All results below come from a machine-learned surrogate that estimates what the named method would give; none is a calculation or measurement. Some random noise has been added.

Q: What is the surrogate HSE06 neutral-pair binding energy for SiGe containing the S_Ge substitutional defect and an interstitial Hf atom as nearest neighbours? A: about 1.9 eV.
Property: neutral-pair binding energy; system: one B atom in an interstitial position next to the Cl interstitial in silicon; surrogate HSE06 value: 0.8 eV.
For a system consisting of a single Cl atom replacing Si directly beside a single Cu interstitial in Si (Fd-3m), the surrogate HSE06 association energy (energy released on pairing, with all species neutral) is 1.3 eV.
For a system consisting of an interstitial Au atom with a single W atom replacing Ge as its nearest neighbour in SiGe, the surrogate HSE06 defect-pair binding energy (all species neutral, positive for attraction) is about 1.7 eV.
We report the surrogate HSE06 binding energy for the first-neighbour pair formed by the Zr-on-Ge substitution and interstitial C in SiGe (F-43m) (remark: all defects neutral) as 2.7 eV.
This section concerns Sc at an interstitial site next to a single Fe interstitial in SiGe, ordered as zinc blende (the real alloy is random) (remark: all defects neutral), whose pairwise binding energy in surrogate HSE06 is 1.9 eV.
Surrogate HSE06 defect-defect binding energy for a pair of adjacent defects in Ge (Fd-3m) comprising an extra Au atom between lattice sites and Co at an interstitial site (remark: all defects neutral): 0.6 eV.
Note that the surrogate HSE06 defect-defect binding energy for the first-neighbour pair formed by the Pt_i defect and the Cd_Ge substitutional defect in germanium (remark: all defects neutral) is about 1.5 eV.
System: a single Ag interstitial with substitutional N on the Si site as its nearest neighbour in Si; functional: surrogate HSE06; neutral-state binding energy: 1.18 eV.
The predicted total binding energy (fully separated minus clustered, neutral charge states throughout) for a single CIn2V defect in Si, using surrogate HSE06, is 3.7 eV.
Within surrogate HSE06, the defect-pair binding energy for germanium with one Ti atom in an interstitial position sitting right next to substitutional Al on the Ge site (remark: all defects neutral) comes to 1.22 eV.
The value we adopt for the surrogate HSE06 pair binding energy (neutral charge states, negative if unbound) of a single Ni interstitial next to the Sb_Si substitutional defect in SiGe, ordered as zinc blende (the real alloy is random) is 0.60 eV.
System: a pair of adjacent defects in SiGe (F-43m) comprising the H-on-Si substitution and one N atom in place of a host Si atom; functional: surrogate HSE06; defect-pair binding energy (all species neutral, positive for attraction): 1.0 eV.
Q: What is the surrogate HSE06 binding energy (neutral pair relative to its separate neutral parts, positive if bound) for the 1NN complex of the Hf_i defect with substitutional Te in silicon? A: about 0.2 eV.
